Estimates for ideal, clean interfaces

* orthorhombic Sr2Sn(001) grown on tetragonal BaWO4(001): ML-r2SCAN+rVV10 W_sep 0.69 J/m²
* film of Sr(111) on PtSi(011): ML-r2SCAN+rVV10 (remark: this method has passed no lab check, and failed one on pairs that react) W_sep 2.4 J/m²
* tetragonal ZnF2(100) grown on perovskite NdRhO3(001): ML-r2SCAN+rVV10 W_sep 1.92 J/m²
* film of TiAl(101) on BaF2(111): ML-r2SCAN+rVV10 (remark: this method failed a lab check: a work of adhesion's change between two substrates) W_sep 0.65 J/m²